Values estimated by a neural network for real and hypothetical materials:

- Sr2(OH)2BrCl (Pmma): ML-r2SCAN effective mass (holes) 2.96 m_e
- KSbSe2 (P-1): ML-r2SCAN+rVV10 conduction-band effective mass 0.59 m_e
- C9H13ClN2O5 (P-1): ML-r2SCAN+rVV10 effective mass (holes) 10.1 m_e
- Sc6CO3F2 (C2/m): ML-r2SCAN G-modulus 80 GPa
- Cd(0001) on Li2O(111) (antifluorite structure): ML-r2SCAN+rVV10 with HSE06 band edges n-type SBH 4.73 eV
- (1 1 1) LiHoCdP2 surface (Pnma): ML-r2SCAN γ_surf 0.80 J m⁻²
- P4/mmm MnAl(201) on Pnma TiSi(001): ML-r2SCAN+rVV10 (remark: this method failed a lab check) interface separation energy 2.88 J m⁻²
- (01-18) Y2Mg6V3Cu10Ge3 surface (R3m): ML-r2SCAN+rVV10 E_vac − E_F 3.87 eV
- Tm2UNi3C6 (Amm2): ML-r2SCAN (remark: 4f levels left out) predicted energy band gap 0.00 eV
- Y in the Cu matrix (T = 750 K): ML-r2SCAN grain boundary segregation free energy -1.42 eV
- Al5ZnIn2NO10 (C2): ML-r2SCAN static dielectric constant κ 8.8
- HgGa2S4 (Immm), antisite Hg on the Ga sublattice: ML-r2SCAN with HSE06 band edges (remark: further charges may be stable) (0/−) CTL above the VBM 0.55 eV